Q: What does ML-r2SCAN+rVV10 give for amorphous Ge24Si17Ag16Se43 (remark: a learned potential made the glass)?
A: The mass per unit volume is 5.0 g/cc.

Q: What does ML-r2SCAN+rVV10 give for a-Mg35.3Bi11.8O52.9 (remark: a learned potential made the glass)?
A: The mass per unit volume is 5.2 g/cc.

Task: estimate the ML-r2SCAN+rVV10 result for a-Al30.6Sr8.2Nb2O59.2 (remark: a learned potential made the glass).
Answer: mass per unit volume 3.5 g/cc

Task: estimate the ML-r2SCAN+rVV10 result for amorphous Zn55Hf22Bi14In9 oxide (remark: a learned potential made the glass).
Answer: mass per unit volume 7.4 g/cc

Q: What does ML-r2SCAN+rVV10 give for a-Ti21.8Bi8Ge4.9O65.3 (remark: a learned potential made the glass)?
A: The mass per unit volume is 5.3 g/cc.

Task: estimate the ML-r2SCAN+rVV10 result for a-Zr20.8Ta10.7O68.5 (remark: a learned potential made the glass).
Answer: mass per unit volume 6.5 g/cc

Task: estimate the ML-r²SCAN result for titanium-aluminum-zirconium amorphous alloy (54 at.% Ti, 37 at.% Al and 9 at.% Zr) (remark: a learned potential made the glass).
Answer: mass per unit volume 4.2 g/cc

Task: estimate the ML-r2SCAN+rVV10 result for a-Si16.9Al11.3Zr7O64.8 (remark: a learned potential made the glass).
Answer: mass per unit volume 3.1 g/cc

Task: estimate the ML-r2SCAN+rVV10 result for amorphous germanium-tellurium-selenium (50 at.% Ge, 23 at.% Te and 27 at.% Se) (remark: a learned potential made the glass).
Answer: mass per unit volume 5.1 g/cc

Task: estimate the ML-r²SCAN result for iron-niobium-silicon amorphous alloy (67 at.% Fe, 9 at.% Nb and 24 at.% Si) (remark: a learned potential made the glass).
Answer: mass per unit volume 7.0 g/cc

Task: estimate the ML-r2SCAN+rVV10 result for amorphous indium-germanium-selenium (10 at.% In, 45 at.% Ge and 45 at.% Se) (remark: a learned potential made the glass).
Answer: mass per unit volume 5.1 g/cc

Q: What does ML-r2SCAN+rVV10 give for amorphous S62Nb22Ti16 oxide (remark: a learned potential made the glass)?
A: The mass per unit volume is 3.4 g/cc.